Surrogate-model predictions for materials that may not exist (not simulated directly):

ML-r²SCAN+rVV10 with HSE06 band edges run on Fm-3m NaF(100) on P63/m LaBr3(10-10) finished: barrier height for holes going from NaF to LaBr3 = -0.8 eV
ML-r²SCAN+rVV10 with HSE06 band edges run on Pb2OClF(010) grown on Ba2SnO4(001) finished: barrier height for holes going from Pb2OClF to Ba2SnO4 = -1.7 eV
ML-r²SCAN+rVV10 with HSE06 band edges run on CeO2(110) grown on CuGaS2(101) finished: barrier height for holes going from CeO2 to CuGaS2 = -1.9 eV
ML-r²SCAN+rVV10 with HSE06 band edges run on Bi2Se3(0001) grown on Cu2CdGeSe4(001), coincidence cell 2 finished: barrier height for holes going from Bi2Se3 to Cu2CdGeSe4 = -0.7 eV
ML-r²SCAN+rVV10 with HSE06 band edges run on P-3m1 MgBr2(0001) on Pnma YF3(010) finished: barrier height for holes going from MgBr2 to YF3 = 2.9 eV
ML-r²SCAN+rVV10 with HSE06 band edges run on Sb2S3(100) grown on CuGaS2(110) finished: barrier height for holes going from Sb2S3 to CuGaS2 = -0.7 eV
ML-r²SCAN+rVV10 with HSE06 band edges run on trigonal La2O3(0001) grown on SnO2(100) finished: barrier height for holes going from La2O3 to SnO2 = 1.0 eV
ML-r²SCAN+rVV10 with HSE06 band edges run on KBiS2(10-14) grown on SnF3(100) finished: barrier height for holes going from KBiS2 to SnF3 = 1.6 eV
ML-r²SCAN+rVV10 with HSE06 band edges run on NaRhO2(10-14) grown on AgInTe2(001) finished: barrier height for holes going from NaRhO2 to AgInTe2 = -0.8 eV
ML-r²SCAN+rVV10 with HSE06 band edges run on P63mc CdS(10-10) on P-4m2 InGaAs2(100) [zincblende (110)] finished: barrier height for holes going from CdS to InGaAs2 = -1.4 eV
ML-r²SCAN+rVV10 with HSE06 band edges run on Mg2NF(001) grown on NaHoS2(10-14), coincidence cell 2 (remark: 4f levels left out) finished: barrier height for holes going from Mg2NF to NaHoS2 = 0.2 eV
ML-r²SCAN+rVV10 with HSE06 band edges run on cubic ZnS(111)B grown on ZnSiAs2(100), coincidence cell 3 finished: barrier height for holes going from ZnS to ZnSiAs2 = -1.2 eV
ML-r²SCAN+rVV10 with HSE06 band edges run on SrF2(111) grown on LaInO3(110) finished: barrier height for holes going from SrF2 to LaInO3 = -3.2 eV
ML-r²SCAN+rVV10 with HSE06 band edges run on cubic C(110) grown on Ca3SiO(100) finished: barrier height for holes going from C to Ca3SiO = -1.8 eV
ML-r²SCAN+rVV10 with HSE06 band edges run on RbSmO2(10-14) grown on BaZnOS(010) (remark: 4f levels left out) finished: barrier height for holes going from RbSmO2 to BaZnOS = 0.3 eV
ML-r²SCAN+rVV10 with HSE06 band edges run on NaBr(100) grown on Cu3TaS4(110) finished: barrier height for holes going from NaBr to Cu3TaS4 = -2.0 eV